Estimates, from a fitted model

# ML-estimated band gap [eV]; ML-estimated Debye temperature θ_D [kelvin]
Sr2GeAg0.2Se1.8S2 is 2.4 240
Zn₀.₄₃Hg₀.₅₇Te is 0.55 163
Cd₃Cl₂Se₂ is 2.6 172
KCr0.01Ag2As0.99O4 is 2.5 225
F₂Hf is 2.1 313
Ce₃S₇Ta is 1.4 274
K2In2Hg2P2Se9 is 2.2 154
Ag₁.₁Pt₀.₈₃Pd₀.₀₈₄Rh₀.₀₅₆Bi₀.₉₇S₂.₉₆ is 0.9 178
K₃Sb₀.₈₅P₀.₁₅ is 1.0 179
ReTe₂Br₀.₄Cl₁₁.₆ is 1.8 143
LiPSn is 0.9 313
Pb₂.₁₅Sn₀.₈₅O₄ is 2.6 232
As₃Cd₃LiS₈ is 2.2 230
Fe₀.₉₅Ru₀.₀₅H₂ is 2.3 581
Ni₀.₄Ge₀.₆N₂ [#205] is 2.5 711
Cu₂EuSnTe₄ is 0.9 175
Sr3K2Sn2Te8 [I-43d] is 1.3 141
CdSiAs1.6Ge0.4 is 1.2 282
Tl₀.₀₅Cu₀.₄₅GePb₁.₇₅S₄ is 1.6 203
P3CN4Br7 is 4.1 145
InIN₀.₉F₀.₁ [#59] is 1.9 174
CaNiO₄Pd is 1.4 428
BN₀.₉₈₂₈O₀.₀₁₇₂ is 6.1 1624
Ba₄S₁₀Sn₃ is 2.2 230
Ca4Nb2Cr2Cu2O17 is 2.0 415
ClSbSn is 1.4 187
ZnS₀.₀₁O₀.₉₉P₀.₀₈ is 3.2 420
CoOSb is 0.73 411
Nd₁.₈Gd₀.₂SO₂ is 4.2 367
Ca₃Ni₀.₃B₁.₇N₄ is 2.9 496
Ge₀.₂Te₀.₄Pb₀.₈Se₀.₆ is 0.34 172
Ca₃FeGa₂S₁₆Sr₉ is 2.2 308